Estimated by a model fitted to DFT

Task: estimate the ML-estimated HSE06 result for the 1NN complex of interstitial Fe with the Te-on-O substitution in monoclinic HfO2 (P21/c) (remark: shallow levels aren't counted).
Answer: ε(+5/+4) referenced to the valence band edge 1.27 eV

Task: estimate the ML-predicted HSE06 result for the first-neighbour pair formed by one Be atom in place of a host Si atom and Cl substituting for Si in 4H-SiC (P63mc).
Answer: binding energy at E_F = the conduction band's bottom 0.06 eV